A fitted model's guesses for real and hypothetical materials (not simulated directly):

[ML-r2SCAN with HSE06's shift] Ta–Zr–Ge–O glass (21.2 at.% Ta, 5.1 at.% Zr, 3.6 at.% Ge and 70.2 at.% O) (remark: a learned potential made the glass; this method failed a lab check): estimated E_g (Tauc) = 4.8 eV
[ML-r²SCAN] cadmium sulfide (10-10)–tantalum digermanide interface: specific interface energy γ_i = 1.1 J m⁻²
[ML-r²SCAN] CaOHF [P2_12_12_1, No. 19], (113) slab, from the bulk band edges: ionization potential = 6.5 eV
[ML-r²SCAN] La3Sn3GeRh2 [Immm, No. 71]: bulk modulus K = 84 GPa
[ML-HSE] YNbBa2O6 [Pmmn, No. 59]: estimated band gap = 4.5 eV
[ML-r²SCAN] Si–Y–Al–O glass (18.8 at.% Si, 12.7 at.% Y, 4.7 at.% Al and 63.8 at.% O) (remark: a learned potential made the glass): estimated band gap including tail states = 4.7 eV
[ML-r2SCAN+rVV10] bismuth (0001) deposited on magnesium aluminate (001) (remark: this method failed a lab check): W_sep = 0.3 J m⁻²
[ML-r²SCAN] GaZn2PN4 [Pmn2_1, No. 31]: optical dielectric constant calculated with r2SCAN = 5.1
[ML-r²SCAN] TiGd2O5 [Cmcm, No. 63], at T = 300 K: lattice thermal conductivity κ_pure of isotopically pure material = 5 W/mK
[ML-r²SCAN] Sc3S4 [I4/mmm, No. 139]: bulk modulus K = 85 GPa
[ML-r²SCAN] Ru3Cu on amorphous ZrO2 (remark: a learned potential made the glass; this method failed a lab check): WF_eff = 4.4 eV
[ML-r²SCAN] SnTi4N2Se [P-6m2, No. 187]: formation energy = -1.3 eV/atom
[ML-HSE] amorphous Ge18Si9Se58Te15 (remark: a learned potential made the glass): estimated gap without tail states = 2.1 eV
[ML-r2SCAN+rVV10] nickel (111) deposited on hafnium carbide (001) (remark: this method failed a lab check): W_sep = 3.2 J m⁻²
[ML-r²SCAN] Zr2BeCoCu3Sb [R-3]: plasma energy ħω_p = 2.2 eV
[ML-r2SCAN with HSE06 band edges] O-terminated diamond (001)–VSn2 interface (remark: this method failed a lab check): electron barrier height = 3.3 eV
[ML-r2SCAN+rVV10] In7Se10 [R32, No. 155]: ε(0) = 11
[ML-r2SCAN+U] BaB3F12 [P6_3/m, No. 176]: estimated band gap = 0.0 eV
[ML-GGA-PBEsol] Be2MgSr3Ba2K2As6 [Pmmn, No. 59]: bulk modulus K = 36 GPa
[ML-r²SCAN] AgSmGe [P6_3mc, No. 186]: G-modulus = 49 GPa
[ML-DD-RSH-CAM with spin-orbit coupling] BiAgCaSr [F-43m, No. 216]: estimated band gap = 0.2 eV
[ML-r2SCAN+rVV10] In–W–Si–Al–O glass (12.5 at.% In, 9.9 at.% W, 5.9 at.% Si, 4.6 at.% Al and 67.1 at.% O) (remark: a learned potential made the glass): Young's modulus E = 69 GPa
[ML-HSE] GeSb4HfO13B2 [P1, No. 1]: ε(0) = 10
[ML-r²SCAN] Ga3PtMg3Ge2 [P-62m, No. 189]: bulk modulus K = 83 GPa